Machine-learning estimates for possibly hypothetical materials (not first-principles results)

ZnAs2O4 (P42/mbc), neutral O vacancy, O-rich by ML-r2SCAN => formation energy E<sub>f</sub> 3.63 eV
AgTmTe2 (P3m1), neutral Ag-site vacancy (V_Ag), Ag-rich regime by ML-r2SCAN => formation energy E<sub>f</sub> 0.23 eV
magnesium rhodium beryllium boride (Mg<sub>2</sub>Rh<sub>5</sub>BeB<sub>2</sub>) (P4/mbm), neutral vacant Rh site (Va<sub>Rh</sub>), in the rhodium-rich limit by ML-r2SCAN => formation energy E<sub>f</sub> 2.37 eV
copper nickel manganese telluride (CuNiMn<sub>2</sub>Te<sub>4</sub>) (I-42m), neutral vacant Cu site (Va<sub>Cu</sub>), in the copper-rich limit by ML-r2SCAN => formation energy E<sub>f</sub> 0.67 eV
Cs1 Nb1 O6 Te1 (P4<sub>1</sub>22), neutral vacant O site (Va<sub>O</sub>), in the oxygen-rich limit by ML-HSE06 => formation energy E<sub>f</sub> 2.21 eV
Al3 O8 P2 (C2), neutral vacant Al site (Va<sub>Al</sub>), in the aluminum-rich limit by ML-r2SCAN+U => formation energy E<sub>f</sub> 3.87 eV
As1 Ir2 Rh2 S3 (P3m1), neutral vacant Ir site (Va<sub>Ir</sub>), in the iridium-rich limit by ML-r2SCAN+rVV10 => formation energy E<sub>f</sub> 0.23 eV
hafnium platinum carbide (Hf<sub>3</sub>Pt<sub>3</sub>C) (Fd-3m), neutral vacant Pt site (Va<sub>Pt</sub>), in the platinum-rich limit by ML-r2SCAN => formation energy E<sub>f</sub> 2.18 eV
Si25Mo5N29 (P4/m), neutral N vacancy, N-rich by ML-r2SCAN => formation energy E<sub>f</sub> 3.01 eV
B1 N1 Ni1 Sr1 (P4/nmm), neutral vacant N site (Va<sub>N</sub>), in the nitrogen-rich limit by ML-r2SCAN => formation energy E<sub>f</sub> 3.14 eV
arsenopyrite-type RuSbS, neutral vacant Sb site (Va<sub>Sb</sub>), in the antimony-rich limit by ML-r2SCAN+rVV10 => formation energy E<sub>f</sub> 3.84 eV
intermetallic ErCoIn<sub>2</sub> (Cmcm), neutral vacant Co site (Va<sub>Co</sub>), in the cobalt-rich limit by ML-r2SCAN => formation energy E<sub>f</sub> 0.25 eV